Learned estimates of DFT results (not first-principles results)

1. Ga4As3P (I-42m), (102) surface: ML-DFT (r2SCAN) ionization energy 5.27 eV